Neural-network predictions for materials that may not exist (not first-principles results).

Crystal	Space group	Method	Remark	Predicted E$_{gap}$ [eV]
BaTcO$_3$	#35	ML-HSE06 hybrid DFT	-	2.56
SnTa2O6	Cm	ML-HSE06 hybrid DFT	-	3.37
CsLiTe	#129	ML-HSE06 hybrid DFT	-	2.97
Mn3Ag6Bi8S20	P4/mmm	ML-HSE06 hybrid DFT	-	0.00
TlMoZr$_2$	#194	ML-G0W0 with spin-orbit coupling	-	0.31
MgSc$_2$Al$_4$Ge$_2$Pt$_2$	#82	ML-HSE06+D3	-	0.00
Ca2Mg2(TiN2)N2	R-3m	ML-GW (G₀W₀@r2SCAN)	-	2.53
O15H7N5S	P21	ML-HSE06 hybrid DFT	-	4.65
Al$_3$CuGeMo$_2$S$_6$O$_6$	#17	ML-HSE06 hybrid DFT	-	1.71
silver orthothioantimonite (Ag$_3$SbS$_3$)	#161	ML-HSE06 hybrid DFT	-	1.72
ScHfCuGa	#216	ML-HSE06 hybrid DFT	-	0.00
EuAl$_2$(ReO$_3$)$_4$	#5	ML-HSE06 hybrid DFT	-	0.44
Cs$_2$KScO$_3$	#12	an ML model of an optimally tuned hybrid	-	5.34
Ge$_3$TiSn$_4$O$_{12}$	#6	an ML model of an optimally tuned hybrid with spin-orbit coupling	-	4.10
Cu$_2$VO$_3$	#2	ML-HSE06 hybrid DFT	-	1.53
NdYSc$_2$O$_6$	#73	ML-HSE06 hybrid DFT	4f levels left out	5.34
Ti$_2$Nb$_3$Li$_4$CuGe$_4$Si	#42	ML-HSE06 hybrid DFT	-	0.00
trisodium niobate (Na$_3$NbO$_4$)	#217	ML-G0W0 with spin-orbit coupling	-	6.66
Ba$_4$P$_6$N$_{12}$S	#2	ML-HSE06 hybrid DFT	-	4.87
Y$_7$Cu$_{16}$Sc$_8$AlTe$_{32}$	#12	ML-HSEsol	-	0.80
Ba$_3$GeSe$_4$	#31	ML-HSE06 hybrid DFT	-	2.63
BiCu$_2$TaTe$_4$	#111	ML-HSE06 hybrid DFT	-	1.16
KSr$_6$TiSn$_3$S$_{12}$	#156	ML-HSE06 hybrid DFT	-	0.83
Cs4Rb2GaBAs4	C2/c	ML-HSE06 hybrid DFT	-	1.71
CaV2O2F8	C2/m	ML-HSE06 hybrid DFT	-	5.43
C$_{13}$H$_{18}$N$_8$	#2	ML-HSE06 hybrid DFT	-	4.43
NaSBiO3	Imm2	ML-HSE06 hybrid DFT	-	2.72
SnPb3Br4Cl4	R-3m	ML-HSE06 hybrid DFT	-	3.09
Ti$_{12}$V$_3$NiTe$_{14}$	#8	ML-HSE06 hybrid DFT	-	0.11
Ba$_3$InAs$_3$	#64	ML-HSE06 hybrid DFT	-	1.20
EuAg$_2$SnS$_4$	#23	ML-HSE06 hybrid DFT	-	0.97
Ba$_3$GaN$_3$	#63	ML-HSE06 hybrid DFT	-	0.98